Estimated by a model fitted to DFT

## Fm-3m Ag(100) on P3121 Te(10-10)
estimated r²SCAN+rVV10 results
remark: this method failed a lab check: work of separation
work of separation: 1 J m-2